Estimated by a model fitted to DFT

* alpha-quartz SiO₂, O self-interstitial adjacent to an interstitial C atom: estimated HSE06 binding energy (positive if they attract) (C_i(0) + O_i(-1) → C_i–O_i(-1)) 3.14 eV